At the ML-DFT-r2SCAN level, MgSbCuSi (P4mm) shows an interband ε2 (5 eV) of 8.08.
At the ML-DFT-r2SCAN level, PdAu3Al (C2/m) shows an interband ε2 (5 eV) of 5.39.